ML-DFT (r2SCAN) gives CrZr on amorphous HfO2 (remark: a learned potential made the glass; this method failed a lab check) an effective work function of 3.52 eV.
ML-DFT (r2SCAN) gives crystalline Pb3ScN4 in contact with a-Al2O3 (remark: a learned potential made the glass; this method failed a lab check) an effective work function of 4.12 eV.
ML-DFT (r2SCAN) predicts that Cu3Ti on amorphous SiO2 (remark: a learned potential made the glass; this method failed a lab check) has an effective work function of 4.04 eV.
ML-DFT (r2SCAN) gives RuZn in contact with a-SiO2 (remark: a learned potential made the glass; this method failed a lab check) an effective work function of 3.92 eV.
ML-DFT (r2SCAN) gives CaMo in contact with a-HfSiO4, with 7 O/nm² at the interface (remark: a learned potential made the glass; this method failed a lab check) an effective work function of 3.67 eV.
ML-DFT (r2SCAN) predicts that largely disordered Sr3Hf on amorphous HfO2 with 4.5 O/nm² between them (remark: a learned potential made the glass; this method failed a lab check) has an effective work function of 3.30 eV.
ML-DFT (r2SCAN) gives Ga3Cu in contact with a-HfO2 (remark: a learned potential made the glass; this method failed a lab check) an effective work function of 3.88 eV.
ML-DFT (r2SCAN) predicts that crystalline OsPt on amorphous Al2O3 (remark: a learned potential made the glass; this method failed a lab check) has an effective work function of 5.35 eV.
ML-DFT (r2SCAN) gives Co3Zr in contact with a-HfO2, with 4.5 O/nm² at the interface (remark: a learned potential made the glass; this method failed a lab check) an effective work function of 4.14 eV.
ML-DFT (r2SCAN) predicts that aluminum in contact with a-SiO2 (remark: a learned potential made the glass; this method failed a lab check) has an effective work function of 3.93 eV.
ML-DFT (r2SCAN) gives RuSc on amorphous HfO2 with 4.5 O/nm² between them (remark: a learned potential made the glass; this method failed a lab check) an effective work function of 3.71 eV.
ML-DFT (r2SCAN) predicts that Ir3Tc in contact with a-ZrO2, with 4.5 O/nm² at the interface (remark: a learned potential made the glass; this method failed a lab check) has an effective work function of 5.15 eV.
ML-DFT (r2SCAN) gives Mg3Au in contact with a-HfO2, with 7 O/nm² at the interface (remark: a learned potential made the glass; this method failed a lab check) an effective work function of 3.58 eV.
ML-DFT (r2SCAN) predicts that Al3Au on amorphous Al2O3 with 7 O/nm² between them (remark: a learned potential made the glass; this method failed a lab check) has an effective work function of 3.62 eV.
ML-DFT (r2SCAN) predicts that Al3Sr in contact with a-HfSiO4, with 7 O/nm² at the interface (remark: a learned potential made the glass; this method failed a lab check) has an effective work function of 3.63 eV.
ML-DFT (r2SCAN) gives largely disordered Al3Pt on amorphous HfO2 (remark: a learned potential made the glass; this method failed a lab check) an effective work function of 3.47 eV.
ML-DFT (r2SCAN) gives HfTl on amorphous HfO2 with 4.5 O/nm² between them (remark: a learned potential made the glass; this method failed a lab check) an effective work function of 3.74 eV.
ML-DFT (r2SCAN) gives crystalline BaRu on amorphous ZrO2 (remark: a learned potential made the glass; this method failed a lab check) an effective work function of 3.48 eV.
ML-DFT (r2SCAN) gives crystalline W3TiN4 in contact with a-HfSiO4 (remark: a learned potential made the glass; this method failed a lab check) an effective work function of 5.05 eV.
ML-DFT (r2SCAN) predicts that Ta3Fe on amorphous Al2O3 (remark: a learned potential made the glass; this method failed a lab check) has an effective work function of 3.86 eV.
ML-DFT (r2SCAN) gives W3La in contact with a-Al2O3 (remark: a learned potential made the glass; this method failed a lab check) an effective work function of 3.43 eV.
ML-DFT (r2SCAN) predicts that Al3Sn in contact with a-ZrO2 (remark: a learned potential made the glass; this method failed a lab check) has an effective work function of 3.67 eV.
ML-DFT (r2SCAN) gives Rh3Mo on amorphous ZrO2 (remark: a learned potential made the glass; this method failed a lab check) an effective work function of 4.53 eV.
ML-DFT (r2SCAN) gives crystalline Ti3Mo on amorphous ZrO2 (remark: a learned potential made the glass; this method failed a lab check) an effective work function of 3.60 eV.
ML-DFT (r2SCAN) predicts that Mo3Hf in contact with a-ZrO2 (remark: a learned potential made the glass; this method failed a lab check) has an effective work function of 3.90 eV.
ML-DFT (r2SCAN) gives crystalline ZnTiC2 in contact with a-ZrO2 (remark: a learned potential made the glass; this method failed a lab check) an effective work function of 3.86 eV.
ML-DFT (r2SCAN) gives AlSn in contact with a-Al2O3 (remark: a learned potential made the glass; this method failed a lab check) an effective work function of 3.93 eV.
ML-DFT (r2SCAN) predicts that crystalline MoZn on amorphous HfO2 (remark: a learned potential made the glass; this method failed a lab check) has an effective work function of 4.01 eV.
ML-DFT (r2SCAN) predicts that Sb3Ir in contact with a-ZrO2 (remark: a learned potential made the glass; this method failed a lab check) has an effective work function of 4.69 eV.
ML-DFT (r2SCAN) gives crystalline WZrC2 in contact with a-HfO2 (remark: a learned potential made the glass; this method failed a lab check) an effective work function of 4.00 eV.
ML-DFT (r2SCAN) predicts that crystalline Ti3ZrN4 in contact with a-ZrO2, with 2 O/nm² at the interface (remark: a learned potential made the glass; this method failed a lab check) has an effective work function of 3.92 eV.
ML-DFT (r2SCAN) gives crystalline Pt3Mo in contact with a-HfO2, with 4.5 O/nm² at the interface (remark: a learned potential made the glass; this method failed a lab check) an effective work function of 5.44 eV.